Properties predicted by machine learning for real and hypothetical materials (not simulated directly):

Within ML-DFT-r2SCAN, rhombohedral MgAl2As2 (R-3m) is found to have a gravimetric heat capacity at constant volume (298 K) of 0.492 J g⁻¹ K⁻¹.
monoclinic K2NaCo(CN)6 (P21/c) was studied in ML-DFT-r2SCAN, where its gravimetric heat capacity at constant volume (298 K) equals 0.920 J g⁻¹ K⁻¹.
Within ML-r2SCAN+rVV10, triclinic Ag2CdSiTeSe3 (P1) is found to have a gravimetric heat capacity at constant volume (298 K) of 0.260 J g⁻¹ K⁻¹.
cubic ordered Mg0.125Zn0.875Te (F-43m) was studied in ML-r2SCAN+rVV10, where its gravimetric heat capacity at constant volume (298 K) equals 0.254 J g⁻¹ K⁻¹.